At the ML-r²SCAN+rVV10 with HSE06 band edges level, ML zirconium diselenide contacted by rhodium(100) (remark: this method failed a lab check) shows an n-type Schottky barrier height of 0.40 eV.